Values estimated by a neural network for real and hypothetical materials (not first-principles results).

ML-r2SCAN+U gives the (100) surface of LuCrO3 (Pnma) (from the bulk band edges) an ionization energy of 5.57 eV.

ML-r2SCAN predicts that Ba2SnGeN4 (No. 31) has an electronic permittivity of 6.04.

ML-r2SCAN+rVV10 with HSE06 band edges predicts that the Lu2Ti2O7 (100)/cubic LaAlO3 (100) heterointerface has a valence offset (film less substrate) of -0.21 eV.

ML-HSE06 + spin-orbit coupling gives the junction between In0.375Al0.4375Ga0.1875As and MgS1−xSex (x = 0.6875) on InP(001) (remark: this method failed a lab check) a hole barrier from the first layer into the second of 1.80 eV.

ML-r2SCAN predicts that Y3Rh2Sn7 (No. 65) has a predicted band gap of 0.00 eV.

ML-r2SCAN+rVV10 gives amorphous Al66Mo30Ta4 oxynitride with 13% N (remark: a learned potential made the glass) a formation energy of -2.69 eV/atom.

ML-RPBE gives Mg2ZnSn (331) (No. 225) an adsorption energy of N by RPBE of 0.09 eV.

ML-r2SCAN+rVV10 predicts that Tl3Sr2PaTe6 (C2/m) has a hole mass of 0.59 m_e.

ML-r2SCAN predicts that CoNi4Au4 (No. 139) has a predicted band gap of 0.00 eV.

ML-r2SCAN predicts that ScTi2C2 (Immm) has a bulk modulus of 162 GPa.

ML-r2SCAN gives Zr2Zn3Re (0001) (No. 194) a surface energy of 1.88 J/m2.

ML-r2SCAN with HSE06's shift predicts that amorphous Ti60Ir40 oxide (remark: a learned potential made the glass; this method failed a lab check) has a predicted Tauc gap of 3.63 eV.

ML-r2SCAN+U, with HSE06's ε∞ gives Y2Lu2Mn2O9 (P-3c1) a static permittivity of 19.3.

ML-r2SCAN+D3 gives non-crystalline SiAsTe (atomic ratio Si:As:Te = 19:21:60) (remark: a learned potential made the glass) a formation energy of 0.07 eV/atom.

ML-HSE06 predicts that the (100) surface of TlGdTe4 (P4/nbm) (from the bulk band edges) has an ionization energy of 4.72 eV.

ML-r2SCAN with HSE06 band edges gives the VB/ZnO (000-1) metal-semiconductor junction (remark: this method failed a lab check) an electron barrier of -0.14 eV.